Estimated by a model fitted to DFT

Task: estimate the ML-estimated r²SCAN+rVV10 result for NbAs2(001)/Mo2C(010).
Answer: interfacial work of separation 4.05 J/m²

Task: estimate the ML-estimated r²SCAN+rVV10 result for WSi2(001)/Ba2SnO4(001) (remark: this method failed a lab check: work of separation).
Answer: interfacial work of separation 1.14 J/m²

Task: estimate the ML-estimated r²SCAN+rVV10 result for LuRh2(110)/Hf3Ge(100).
Answer: interfacial work of separation 4.59 J/m²

Q: What does ML-estimated r²SCAN+rVV10 give for Os(10-10)/CrB(010)?
A: The interfacial work of separation is 5.81 J/m².

Q: What does ML-estimated r²SCAN+rVV10 give for VN(100)/ZrRu(110)?
A: The interfacial work of separation is 2.83 J/m².

Q: What does ML-estimated r²SCAN+rVV10 give for LiPd(10-10)/AgAlTe2(110) (remark: this method failed a lab check: work of separation)?
A: The interfacial work of separation is 1.52 J/m².

Q: What does ML-estimated r²SCAN+rVV10 give for YRh2(110)/YSi(001)?
A: The interfacial work of separation is 3.07 J/m².

Task: estimate the ML-estimated r²SCAN+rVV10 result for SrNbO3(010)/Pt(100).
Answer: interfacial work of separation 3.61 J/m²